Estimates, from a fitted model

For each compound: ML-estimated enthalpy of formation ΔH_f [eV per atom]; ML-estimated highest optical phonon frequency [THz]; ML-estimated bulk modulus K [gigapascals]; ML-estimated Youngs modulus [GPa]
TmOs2: -0.33 7.93 230 224
Dy4MoS8 (dysprosium molybdenum sulfide): -1.96 11.8 80 102
thallic sulfide: -0.24 11.6 24 26.1
Cd2O15Sb6Se2: -1.41 23.2 73 91
Cd3O2Cl2 (Imma, orthorhombic): -1.38 14.8 69 57
Nd-Al-Ni compound NdAlNi4 (P6/mmm, hexagonal): -0.49 10.3 130 158
HClO4: -0.26 67.3 12 16.7
CaNbN2 (calcium niobium nitride): -1.56 19.1 200 352
MgTeO4: -1.88 24.4 150 222
Co2Zr5In4 (Pbam): -0.46 7.51 110 151
Rb2GdCl5 (rubidium gadolinium chloride): -2.47 7.54 20 23.2
WAg3O3N (Pmn21, orthorhombic): -0.78 29.2 60 35.3
As0.05Sb0.95P2.92: -0.02 12.9 39 64
BF4: -2.62 34.8 7.6 15.1
CeBrO: -3.29 12.2 53 79
Ti-Sn compound TiSn2: -0.34 7.17 90 138
NbSnI: -0.40 7.41 44 61
Sr2TeMo3H6O13: -1.83 66.7 40 47.7
Tm5GaS9 (thulium gallium sulfide): -2.08 11.1 78 89
Al2CoSi: -0.41 13.0 140 205
Nb-Al-Cu compound NbAl0.67Cu1.33: -0.25 11.3 160 207
In2NaCeCl6 (indium sodium cerium chloride) (Fm-3m, cubic): -1.88 7.84 21 22.5
lutetium(III) bromide: -2.12 6.25 18 24.0
Li2PdO3 (lithium palladium oxide): -1.44 17.5 110 140
Nd2.94Zr0.06Fe5O12 (neodymium zirconium iron oxide): -2.54 21.7 150 170
Ni4As: -0.19 9.07 180 163
Ce1.97Ca0.03O3 (cerium calcium oxide): -3.77 13.4 110 137
gallium orthovanadate: -2.29 29.7 110 144
Ce2O2As2: -2.58 12.4 100 114
BSbO4 (Pbcn, orthorhombic): -2.04 35.9 110 174
YN2: -1.10 37.7 160 219
Dy-Cd compound Dy5Cd41: -0.19 5.06 60 79